Crystal, Symmetry, Method, n(589 nm)
CeYO2S, I4mm, ML-r²SCAN shifted to the HSE06 gap, 2.16
Li3Na21NbS32Ta7, #14, ML-r²SCAN+rVV10 shifted to the HSE06 gap, 2.42